Estimated by a model fitted to DFT

Q: What does surrogate r2SCAN+rVV10 give for the β′-NbRu(101)/orthorhombic LiC(011) interface (remark: this method failed a lab check: work of separation)?
A: The work of separation W_sep is 2.1 J/m2.

Q: What does surrogate r2SCAN+rVV10 give for the cubic Ca(110)/orthorhombic Ge2ON2(110) interface (remark: this method failed a lab check: work of separation)?
A: The work of separation W_sep is 3.4 J/m2.

Q: What does surrogate r2SCAN+rVV10 give for the fcc Pd(100)/α-Pt2Si(101) interface?
A: The work of separation W_sep is 3.3 J/m2.

Q: What does surrogate r2SCAN+rVV10 give for the C15 HfMo2(110)/hexagonal Mg(10-10) interface?
A: The work of separation W_sep is 2.7 J/m2.

Q: What does surrogate r2SCAN+rVV10 give for Pmmn Cu3Al(100) on P4/mmm CoPt(001)?
A: The work of separation W_sep is 3.8 J/m2.

Task: estimate the surrogate r2SCAN+rVV10 result for P213 CoSi(110) on Imma BaAg2(112).
Answer: work of separation W_sep 2 J/m2

Q: What does surrogate r2SCAN+rVV10 give for Fm-3m SnTe(110) on F-43m CdTe(110)?
A: The work of separation W_sep is 0.6 J/m2.

Q: What does surrogate r2SCAN+rVV10 give for the ε-Cu15Si4(100)/perovskite Ti3AlC(100) interface?
A: The work of separation W_sep is 3.1 J/m2.

Q: What does surrogate r2SCAN+rVV10 give for the monoclinic CuAl(11-2)/tetragonal Sn(110) interface?
A: The work of separation W_sep is 2 J/m2.

Q: What does surrogate r2SCAN+rVV10 give for P-6m2 LiPd(10-10) on Fm-3m NaCl(100) (remark: this method failed a lab check: work of separation)?
A: The work of separation W_sep is 0.5 J/m2.

Task: estimate the surrogate r2SCAN+rVV10 result for Pm-3m Rb3AuO(110) on R-3m RbLaSe2(10-14).
Answer: work of separation W_sep 0.6 J/m2

Q: What does surrogate r2SCAN+rVV10 give for the rhombohedral PtTe(0001)/hexagonal Ti(0001) interface?
A: The work of separation W_sep is 2.5 J/m2.

Q: What does surrogate r2SCAN+rVV10 give for the cubic Mg2Sn(110)/trigonal La2O3(0001) interface?
A: The work of separation W_sep is 1 J/m2.

Task: estimate the surrogate r2SCAN+rVV10 result for the cubic Cu3Au(100)/δ-UO3(100) interface (remark: this method failed a lab check: work of separation).
Answer: work of separation W_sep 1.5 J/m2